Estimates from a network trained on simulations for materials that may not exist.

crystal & space group & functional & magnetization M [μ_B/atom] \\
\hline
Hf5 Mn1 N8 & P4$_3$32 & ML-r2SCAN & 0.01 \\